Q: What does ML-r²SCAN + SOC give for Cs2SeHCl (#11)?
A: The valence-band spin splitting is 0.00 meV.

Q: What does ML-r²SCAN + SOC give for BaSr2O6 (#2)?
A: The valence-band spin splitting is 0.00 meV.

Q: What does ML-r²SCAN + SOC give for IrBaH5 (#33)?
A: The valence-band spin splitting is 11.44 meV.

Task: estimate the ML-r²SCAN + SOC result for AcBO3 (#62).
Answer: valence-band spin splitting 0.00 meV

Q: What does ML-r²SCAN + SOC give for Mg2LaH7 (#92)?
A: The valence-band spin splitting is 0.33 meV.

Task: estimate the ML-r²SCAN + SOC result for Zn2SiO4-I.
Answer: valence-band spin splitting 0.00 meV

Q: What does ML-r²SCAN + SOC give for C4H10Br2N10Zn (#15)?
A: The valence-band spin splitting is 0.00 meV.

Task: estimate the ML-r²SCAN + SOC result for NaKSeF6 (#149).
Answer: valence-band spin splitting 0.22 meV

Q: What does ML-r²SCAN + SOC give for C6H4Sb2O4 (#61)?
A: The valence-band spin splitting is 0.00 meV.

Task: estimate the ML-r²SCAN + SOC result for Nb9O21(NO4) (C2).
Answer: valence-band spin splitting 0.03 meV

Task: estimate the ML-r²SCAN + SOC result for ScBi3Te6 (#11).
Answer: valence-band spin splitting 0.00 meV

Task: estimate the ML-r²SCAN + SOC result for CH8BNaN2O (#15).
Answer: valence-band spin splitting 0.00 meV

Task: estimate the ML-r²SCAN + SOC result for C6H7IN2O3Pb (#14).
Answer: valence-band spin splitting 0.00 meV

Task: estimate the ML-r²SCAN + SOC result for BaZrV2O8 (#12).
Answer: valence-band spin splitting 0.00 meV

Q: What does ML-r²SCAN + SOC give for InBa4As3Te (#65)?
A: The valence-band spin splitting is 0.00 meV.

Task: estimate the ML-r²SCAN + SOC result for Y2Rb2OS3 (#156).
Answer: valence-band spin splitting 0.01 meV